{"formula": "Bi₆Ti₂HfAsS₂", "sg": "Pm, No. 6", "xc": "ML-r²SCAN", "elastic stiffness constant C44 [GPa]": 20.9}
{"formula": "ScSrRaF₇", "sg": "P2/c, No. 13", "xc": "ML-r²SCAN", "elastic stiffness constant C44 [GPa]": 28.6}
{"formula": "RhFe₃Ge₃", "sg": "R3̄, No. 148", "xc": "ML-r²SCAN", "elastic stiffness constant C44 [GPa]": 49.7}
{"formula": "LaMgPt4", "sg": "F-43m", "xc": "ML-r²SCAN", "elastic stiffness constant C44 [GPa]": 64.9}
{"formula": "C₈H₁₈BrMgS₂O₄", "sg": "Fdd2, No. 43", "xc": "ML-r2SCAN+rVV10", "elastic stiffness constant C44 [GPa]": 5.9}
{"formula": "Y6BiAs2P3", "sg": "C2/m", "xc": "ML-r²SCAN", "elastic stiffness constant C44 [GPa]": 71.4}
{"formula": "Sr₈AgCo₃Mg₂", "sg": "R3̄m, No. 166", "xc": "ML-r²SCAN", "elastic stiffness constant C44 [GPa]": 12.6}
{"formula": "GaZr₂Au₈", "sg": "P4/mmm, No. 123", "xc": "ML-r²SCAN", "elastic stiffness constant C44 [GPa]": 37.9}
{"formula": "HoIn", "sg": "Cmcm", "xc": "ML-r²SCAN", "elastic stiffness constant C44 [GPa]": 37.1}
{"formula": "Ge6ON", "sg": "P-31c", "xc": "ML-r²SCAN", "elastic stiffness constant C44 [GPa]": 48.3}
{"formula": "Bi₂Au₆Ca", "sg": "P3̄m1, No. 164", "xc": "ML-r²SCAN", "elastic stiffness constant C44 [GPa]": 14.3}
{"formula": "ZrGeF6", "sg": "Cmme", "xc": "ML-r2SCAN+rVV10", "elastic stiffness constant C44 [GPa]": 18.9}